Predictions of a model fitted to DFT for known or invented materials.

ML-r²SCAN+rVV10 run on Sr5SI2N4 (#62) finished: formation enthalpy = -1.28 eV/atom
ML-r²SCAN+rVV10 run on Pb2Sb2S6 (#14) finished: formation enthalpy = -0.42 eV/atom
ML-r²SCAN+rVV10 run on tantalum(110)/titanium nitride (100) stack (remark: this method failed a lab check) finished: work of interfacial separation = 2.92 J/m^2
ML-HSE06 run on Ga2Ba4O7 (#14), K_{Ba} (remark: further charges may be stable) finished: (0/-) charge transition level above the VBM = 0.67 eV
ML-DD-RSH-CAM run on InAgSeS (#9), N_{S} (remark: further charges may be stable) finished: (0/-) charge transition level above the VBM = 0.78 eV
ML-r²SCAN run on Al2GaNaO5 (#46) (remark: without LO-TO splitting) finished: highest Γ-point phonon frequency = 893 cm^-1
ML-r²SCAN run on Sc2CaSi4 (#71), (110) slab finished: surface energy γ = 0.97 J/m^2
ML-r²SCAN+U+rVV10 run on MnRbP2O7 (#14) finished: shear modulus μ = 35.3 GPa